crystal & space group & functional & daylight transmission at 10 nm thickness [%] \\
\hline
trigonal Pd2Ir & P-3m1 & ML-r²SCAN & 15.8 \\
CaFeAg & P4/nmm & ML-r²SCAN & 34.8 \\
tetragonal Mg4Sb & I4/m & ML-r²SCAN & 16.4 \\
tetragonal La2ScP3 & I4/mmm & ML-r²SCAN+rVV10 & 41.1 \\
HfMgGa & P63/mmc & ML-r²SCAN & 24.3 \\
SnRu2Mg3 & P6/mmm & ML-r²SCAN & 35.4 \\
rhombohedral MnSc3Se6 & R3 & ML-r²SCAN+rVV10 & 64.4 \\
Hf6Zr3VAg18W4 & P6/mmm & ML-r²SCAN & 23.4 \\
ScGa3Co16Cu3 & P6/mmm & ML-r²SCAN & 23.0 \\
monoclinic Pt2CuIn & P21/m & ML-r²SCAN & 28.8 \\
monoclinic Pd8Al2Te & C2/m & ML-r²SCAN & 27.9 \\
monoclinic Ti2TaC3 & C2/c & ML-r²SCAN & 34.8 \\
YPtZn2Sn & Imm2 & ML-r²SCAN & 34.4 \\
ErNi6SnGe4 & Cmcm & ML-r²SCAN & 29.1 \\
orthorhombic Ta6W5Al & Immm & ML-r²SCAN & 18.8 \\
tetragonal La2MnPt3Ga4 & P-4m2 & ML-r²SCAN & 31.0 \\
tetragonal MnPd2Pt & P4/mmm & ML-r²SCAN & 18.8 \\
orthorhombic ZrBSb & Fdd2 & ML-r²SCAN & 24.3 \\
orthorhombic HoMgZn & Pnma & ML-r²SCAN & 28.8 \\
tetragonal ScNiIn5 & P4/mmm & ML-r²SCAN & 15.7 \\
trigonal Sc2ZrCo3 & P-3m1 & ML-r²SCAN & 23.5 \\
monoclinic La3Au7Ge4 & C2/m & ML-r²SCAN & 21.0 \\
rhombohedral Dy3Se2 & R-3m & ML-r²SCAN & 49.1 \\
tetragonal Ca5Ti3Te & I4/mcm & ML-r²SCAN+rVV10 & 34.9 \\
orthorhombic Ba3Mg2Al2Au7 & Cmcm & ML-r²SCAN & 35.3 \\
hexagonal Mg3NiGa3 & P-62m & ML-r²SCAN & 15.1 \\
orthorhombic Ho2RuB6 & Pbam & ML-r²SCAN & 23.1 \\
ZnTiRhPt & F-43m & ML-r²SCAN & 23.7 \\
orthorhombic CaPt5Au7 & Imm2 & ML-r²SCAN & 28.1 \\
rhombohedral LaCuSi2 & R-3m & ML-r²SCAN & 23.6 \\
cubic MgZrIn2 & Fm-3m & ML-r²SCAN & 19.6 \\
Ca6Pd5P & Cmmm & ML-r²SCAN & 42.2 \\